crystal & functional & remark & result \\
\hline
InAs0.375P0.625/CdSe0.8125Te0.1875 on GaSb(001) & ML-HSE06 + spin-orbit coupling & this method failed a lab check & conduction band offset (CdSe$_{0.8125}$Te$_{0.1875}$ relative to InAs$_{0.375}$P$_{0.625}$) 0.10 eV \\
AlN–In$_{0.125}$Al$_{0.4375}$Ga$_{0.4375}$N heterointerface on a (0001) GaN substrate & ML-HSE06 + spin-orbit coupling & this method failed a lab check & conduction band offset (In$_{0.125}$Al$_{0.4375}$Ga$_{0.4375}$N relative to AlN) -1.28 eV \\